A fitted model's guesses:

Within ML-DFT-HSE06, Y3Sc9Ga4S24 (Cmc21) is found to have a predicted band gap of 2.4 eV.
Within ML-DFT-HSE06, MgAl2Se2S2 (R-3m) is found to have a predicted band gap of 3.2 eV.
Within an ML model of an optimally tuned hybrid with spin-orbit coupling, Zn2Ta2O7 (Fd-3m) is found to have a predicted band gap of 4.4 eV.
Sn₃BiPdSe₅S (Pmn2₁) was studied in ML-DFT-HSE06, where its predicted band gap equals 0.0 eV.
YCrTiN₃ (P2₁/m) was studied in ML-DFT-HSE06, where its predicted band gap equals 0.4 eV.
MnCo5S (P4/mmm) was studied in ML-DFT-HSE06, where its predicted band gap equals 0.0 eV.
CsCaVO₄ (P2₁/m) was studied in ML-DFT-HSE06, where its predicted band gap equals 5.6 eV.
Eu₅HfCo₁₆Hg₇Bi₃ (P4/nmm) was studied in ML-DFT-HSE06, where its predicted band gap equals 0.0 eV.